Surrogate-model predictions

{"formula": "film of Fm-3m ZrO2(110) on R-3 ZnTiO3(10-14)", "xc": "ML-estimated r2SCAN+rVV10", "W_sep [J/m²]": 1.97}
{"formula": "film of I4_1md TaAs(101) on Fm-3m ZrO2(111)", "xc": "ML-estimated r2SCAN+rVV10", "remark": "this method failed a lab check: work of separation", "W_sep [J/m²]": 1.32}
{"formula": "film of Fm-3m CoSi2(111) on P-3m1 CaCd2P2(0001)", "xc": "ML-estimated r2SCAN+rVV10", "remark": "this method failed a lab check: work of separation", "W_sep [J/m²]": 0.98}
{"formula": "film of Pm-3n Mo3Si(100) on P2_1/m TaS3(10-1)", "xc": "ML-estimated r2SCAN+rVV10", "W_sep [J/m²]": 2.31}
{"formula": "film of Pm-3m TiRu(100) on Pnnm RuAs2(010)", "xc": "ML-estimated r2SCAN+rVV10", "remark": "this method failed a lab check: work of separation", "W_sep [J/m²]": 3.36}
{"formula": "P63/mmc Co(10-11) on Pnma GeSe(100)", "xc": "ML-estimated r2SCAN+rVV10", "remark": "this method failed a lab check: work of separation", "W_sep [J/m²]": 2.29}
{"formula": "film of Pm-3m AuZn(110) on Fm-3m YN(100)", "xc": "ML-estimated r2SCAN+rVV10", "remark": "this method failed a lab check: work of separation", "W_sep [J/m²]": 1.41}
{"formula": "film of Cmcm CaAg(010) on R-3m PdCoO2(0001)", "xc": "ML-estimated r2SCAN+rVV10", "W_sep [J/m²]": 4.08}
{"formula": "film of Pnnm PtGe2(010) on Pm-3m CsAu(110)", "xc": "ML-estimated r2SCAN+rVV10", "remark": "this method failed a lab check: work of separation", "W_sep [J/m²]": 1.04}
{"formula": "film of Pm-3m PrCd(100) on Fm-3m TaN(100)", "xc": "ML-estimated r2SCAN+rVV10", "W_sep [J/m²]": 1.97}
{"formula": "film of Fm-3m Pd(111) on I4_1/amd BaCu2O2(112)", "xc": "ML-estimated r2SCAN+rVV10", "remark": "this method failed a lab check: work of separation", "W_sep [J/m²]": 1.59}
{"formula": "film of R-3c Ga2O3(10-11) on P6_3/mmc BaNiO3(11-20)", "xc": "ML-estimated r2SCAN+rVV10", "W_sep [J/m²]": 1}
{"formula": "TaN-terminated Ta2N(11−21) (ε-Fe2N structure) with an Au(001) overlayer", "xc": "ML-estimated r2SCAN+rVV10", "remark": "this method has passed no lab check, and failed one on pairs that react", "W_sep [J/m²]": 3.5}
{"formula": "film of P6/mmm LaZn5(10-10) on P6_3/mmc La(0001)", "xc": "ML-estimated r2SCAN+rVV10", "W_sep [J/m²]": 2.5}
{"formula": "P21/c Pd7Se2(001) on Fm-3m Fe3Si(110)", "xc": "ML-estimated r2SCAN+rVV10", "W_sep [J/m²]": 3.22}
{"formula": "film of Imm2 Cu2GeTe3(010) on Fd-3m ZnGa2O4(110)", "xc": "ML-estimated r2SCAN+rVV10", "remark": "this method failed a lab check: work of separation", "W_sep [J/m²]": 0.9}
{"formula": "P-6m2 MoP(0001) on Fm-3m Pd(100)", "xc": "ML-estimated r2SCAN+rVV10", "W_sep [J/m²]": 5.02}
{"formula": "film of P6_3/mmc Ti3Al(0001) on Pm-3n V3Ge(111)", "xc": "ML-estimated r2SCAN+rVV10", "W_sep [J/m²]": 4.04}
{"formula": "P-3m1 Ta2C(10-10) on P-3m1 CaZn2P2(10-11)", "xc": "ML-estimated r2SCAN+rVV10", "remark": "this method failed a lab check: work of separation", "W_sep [J/m²]": 2.77}
{"formula": "P212121 ZnO2H2(010) on Pnma BaBr2(001)", "xc": "ML-estimated r2SCAN+rVV10", "W_sep [J/m²]": 0.95}
{"formula": "Cmcm Zr3AlN(010) on P-3m1 Ti2O(0001)", "xc": "ML-estimated r2SCAN+rVV10", "W_sep [J/m²]": 3.8}
{"formula": "film of Fd-3m HfMo2(110) on Fm-3m CaF2(110)", "xc": "ML-estimated r2SCAN+rVV10", "remark": "this method failed a lab check: work of separation", "W_sep [J/m²]": 1.25}
{"formula": "film of Fd-3m MgSc2S4(100) on P-3m1 Tm2O2S(01-11)", "xc": "ML-estimated r2SCAN+rVV10", "W_sep [J/m²]": 0.72}
{"formula": "film of Pnma AlO2H(100) on F-43m InP(100)", "xc": "ML-estimated r2SCAN+rVV10", "W_sep [J/m²]": 0.53}